Surrogate-model predictions for possibly hypothetical materials (not first-principles results).

ML-DFT (r2SCAN) run on TaRhGe [P4/nmm] finished: compression modulus = 225 GPa